Predictions of a model fitted to DFT (not simulated directly).

[ML-r²SCAN] Ta3NbC4 [R-3m]: imaginary dielectric function ε2 (interband only) at 5 eV = 11.9
[ML-r²SCAN] AuIr5Y6Zn4 [Pmmm]: imaginary dielectric function ε2 (interband only) at 5 eV = 6.78
[ML-r²SCAN] Ga3Ir2SbSr5V13 [Cm]: imaginary dielectric function ε2 (interband only) at 5 eV = 6.73
[ML-r²SCAN] CMn3Pd2Si3Y3 [P4mm]: imaginary dielectric function ε2 (interband only) at 5 eV = 8.12
[ML-r²SCAN] Mg2SbSe [R-3m]: imaginary dielectric function ε2 (interband only) at 5 eV = 9.6
[ML-r²SCAN] Gd8Ge7MnSnV7 [R-3m]: imaginary dielectric function ε2 (interband only) at 5 eV = 9.3
[ML-r²SCAN] BaLaZnGa2Si6 [Imm2]: imaginary dielectric function ε2 (interband only) at 5 eV = 7.92
[ML-r²SCAN] HgRh3Sc2Se12Sn [P-4m2]: imaginary dielectric function ε2 (interband only) at 5 eV = 8.02
[ML-r²SCAN] Au3Cu2Zn [Cmmm]: imaginary dielectric function ε2 (interband only) at 5 eV = 4.76
[ML-r²SCAN] Al12Ca8Ir8LaSn3 [P-1]: imaginary dielectric function ε2 (interband only) at 5 eV = 6.61
[ML-r²SCAN] La3Ni6In2 [Pbam]: imaginary dielectric function ε2 (interband only) at 5 eV = 6.56
[ML-r²SCAN] Ag2CuLa2 [Immm]: imaginary dielectric function ε2 (interband only) at 5 eV = 5.52
[ML-r²SCAN+rVV10] Bi4La3Pd4Sr3 [Pm-3m]: imaginary dielectric function ε2 (interband only) at 5 eV = 7.82
[ML-r²SCAN] As2InSi2V [P4mm]: imaginary dielectric function ε2 (interband only) at 5 eV = 14.5
[ML-r²SCAN] Al8Cu8InSn7 [P-62c]: imaginary dielectric function ε2 (interband only) at 5 eV = 4.44
[ML-r²SCAN] Ag4Re2Sr3 [C2/m]: imaginary dielectric function ε2 (interband only) at 5 eV = 3.71